# Approximate values from a learned model (not simulated directly)

With ML-r2SCAN with HSE06 band edges, we obtain for a hydrogen interstitial defect in Pt3ZnO6 (space group Cmmm) (remark: further charges may be stable) an E_CBM - E(+/0) of 0.2 eV.
With ML-HSE06, we obtain for a hydrogen interstitial defect in HfSc2Na2Se6 (space group C2/m) (remark: further charges may be stable) an E_CBM - E(+/0) of 0.4 eV.
With ML-r2SCAN+rVV10 with HSE06 band edges, we obtain for antimony on the mercury site in Hg2Zr3Se8 (space group P3m1) (remark: further charges may be stable) an E_CBM - E(+/0) of 0.1 eV.
Calculations on interstitial Ta in Mg3Sb2 (space group P-3m1) with ML-HSE06 (remark: further charges may be stable) yield an E_CBM - E(+/0) of 0.3 eV.
With ML-DD-RSH-CAM, we obtain for a hydrogen vacancy in Si4H6AgN3 (space group I-42d) (remark: further charges may be stable) an E_CBM - E(+/0) of 3.2 eV.
With ML-r2SCAN with HSE06 band edges, we obtain for a vanadium self-interstitial in VGaO4 (space group I4_1/a) (remark: further charges may be stable) an E_CBM - E(+/0) of 1.0 eV.
With ML-DD-RSH-CAM, we obtain for phosphorus on the carbon site in antifluorite Mg2C (remark: further charges may be stable) an E_CBM - E(+/0) of 0.0 eV.
With ML-HSE06, we obtain for molybdenum on the tantalum site in NbTaLi2O6 (space group R3) (remark: further charges may be stable) an E_CBM - E(+/0) of 1.6 eV.
Calculations on cobalt on the strontium site in SrCaN2 (space group Pna2_1) with ML-HSE06 (remark: further charges may be stable) yield an E_CBM - E(+/0) of 1.5 eV.
With ML-r2SCAN with HSE06 band edges, we obtain for nitrogen on the oxygen site in NbBaSbO6 (space group P-31c) (remark: further charges may be stable) an E_CBM - E(+/0) of 2.3 eV.
With ML-r2SCAN with HSE06 band edges, we obtain for vanadium on the magnesium site in sodalite-type Mg4P6N12S (remark: further charges may be stable) an E_CBM - E(+/0) of 3.2 eV.
With ML-r2SCAN with HSE06 band edges, we obtain for antisite niobium on the platinum sublattice in Pt3Nb2Se8 (space group Pbam) (remark: further charges may be stable) an E_CBM - E(+/0) of 0.2 eV.
With ML-HSE06, we obtain for holmium on the antimony site in LiSbSe2 (space group Fd-3m) (remark: further charges may be stable; 4f levels left out) an E_CBM - E(+/0) of 1.3 eV.
Calculations on an aluminum self-interstitial in Al3Sr3As5 (space group R-3c) with ML-r2SCAN+rVV10 with HSE06 band edges (remark: further charges may be stable) yield an E_CBM - E(+/0) of 0.6 eV.
Calculations on Cr on Cu's site in Cu2HgSiSe4 (space group Pmn21) with ML-r2SCAN with HSE06 band edges (remark: further charges may be stable) yield an E_CBM - E(+/0) of 0.2 eV.
Calculations on antimony on the tin site in SnSr2 (space group Pnma) with ML-HSE06 (remark: further charges may be stable) yield an E_CBM - E(+/0) of 0.0 eV.
Calculations on a phosphorus vacancy in MgP2 (space group P4_32_12) with ML-r2SCAN with HSE06 band edges (remark: further charges may be stable) yield an E_CBM - E(+/0) of 1.0 eV.
Calculations on selenium on the oxygen site in PtO2 (space group R-3m) with ML-r2SCAN+rVV10 with HSE06 band edges (remark: further charges may be stable) yield an E_CBM - E(+/0) of 2.5 eV.
Calculations on arsenic on the sulfur site in BaS (space group Fm-3m) with ML-HSE06 (remark: further charges may be stable) yield an E_CBM - E(+/0) of 2.3 eV.
With ML-HSE06, we obtain for Zn on Cu's site in LaBiCu2O2Se2 (space group P4mm) (remark: further charges may be stable) an E_CBM - E(+/0) of 0.0 eV.
With ML-r2SCAN with HSE06 band edges, we obtain for an oxygen self-interstitial in WO3 (space group R-3c) (remark: further charges may be stable) an E_CBM - E(+/0) of 0.8 eV.
With ML-DD-RSH-CAM, we obtain for an oxygen self-interstitial in AcBO3 (space group P2_1/m) (remark: further charges may be stable) an E_CBM - E(+/0) of 6.3 eV.
Calculations on La on As's site in Sr2MgAs2 (space group Cmc21) with ML-HSE06 (remark: further charges may be stable) yield an E_CBM - E(+/0) of 0.7 eV.
With ML-r2SCAN+rVV10 with HSE06 band edges, we obtain for antisite tellurium on the zinc sublattice in Zn3TeSe2 (space group Cc) (remark: further charges may be stable) an E_CBM - E(+/0) of 1.4 eV.
Calculations on aluminum on the zinc site in ZnNaPO4 (space group P2_1/c) with ML-r2SCAN with HSE06 band edges (remark: further charges may be stable) yield an E_CBM - E(+/0) of 0.6 eV.
With ML-HSE06, we obtain for antisite barium on the silver sublattice in Ag5LaBa2O6 (space group C2/m) (remark: further charges may be stable) an E_CBM - E(+/0) of 0.1 eV.
Calculations on hafnium on the zinc site in ZnLaPO (space group P4/nmm) with ML-HSE06 (remark: further charges may be stable) yield an E_CBM - E(+/0) of 0.0 eV.
With ML-HSE06, we obtain for O on P's site in CoP2 (space group P21/c) (remark: further charges may be stable) an E_CBM - E(+/0) of 0.3 eV.
Calculations on a titanium self-interstitial in TiMgN2 (space group Pna2_1) with ML-HSE06 (remark: further charges may be stable) yield an E_CBM - E(+/0) of 0.5 eV.
With ML-r2SCAN with HSE06 band edges, we obtain for vanadium on the germanium site in Sr2Ge7O16 (space group P-4b2) (remark: further charges may be stable) an E_CBM - E(+/0) of 2.9 eV.
With ML-r2SCAN+rVV10 with HSE06 band edges, we obtain for thulium on the barium site in Ba2OTe (space group P4/nmm) (remark: further charges may be stable; 4f levels left out) an E_CBM - E(+/0) of 0.0 eV.
Calculations on antimony on the germanium site in Sr3GeO (space group Pnma) with ML-r2SCAN+rVV10 with HSE06 band edges (remark: further charges may be stable) yield an E_CBM - E(+/0) of 0.0 eV.